Machine-learning estimates, not calculations

ML-estimated r2SCAN meta-GGA run on SiC (P63mc), Ba migration by the vacancy mechanism, 4H, on C's site, paired with a vacancy of C, charge -2 finished: migration barrier = 4.21 eV